Calculated results with some random noise added

compound  symmetry  system  method  remark  result
monoclinic ZrO2  -  Nb on the Zr sublattice as a nearest neighbour of La occupying one Zr site  approximate HSE06  -  fixed-charge binding energy for La_Zr(-1) + Nb_Zr(0) → La_Zr–Nb_Zr(-1) 0.52 eV
alpha-Al2O3  R-3c  interstitial O beside a Cl_O substitution  approximate HSE06  -  complex binding energy, Cl_O(+1) + O_i(0) → Cl_O–O_i(+1) 0.24 eV
wurtzite GaN  -  substitutional C on the N site and In at a site normally held by Ga on neighbouring sites  approximate HSE06  -  fixed-charge binding energy for C_N(0) + In_Ga(0) → C_N–In_Ga(0) 0.03 eV
α-quartz SiO2  -  complex of P on the Si sublattice and the V_Si defect at nearest-neighbour separation  approximate HSE06  -  binding energy of the complex formed via P_Si(+1) + v_Si(-1) → P_Si–v_Si(0) 2.62 eV
β-Ga2O3  C2/m  substitutional Fe on the Ga sublattice paired with a Sn_Ga substitution  approximate HSE06  -  binding energy at E_F = the host's own trapped hole's level -0.09 eV
polar orthorhombic HfO2  -  N on O's site next to Sc on Hf's site  approximate HSE06  -  binding energy (positive if they attract) (N_O(+4) + Sc_Hf(-1) → N_O–Sc_Hf(+3)) 1.71 eV
c-Si  -  C at an interstitial site paired with Te substituting for Si at nearest-neighbour distance  approximate HSE06  the host may rearrange around Te_Si–C_i(+1)  binding energy (positive if they attract) (Te_Si(+1) + C_i(0) → Te_Si–C_i(+1)) 0.94 eV
4H-SiC  P63mc  Cl atom occupying a C site paired with P at a C site  approximate HSE06  -  defect-pair binding energy for Cl_C(+2) + P_C(+1) → Cl_C–P_C(+3) -0.92 eV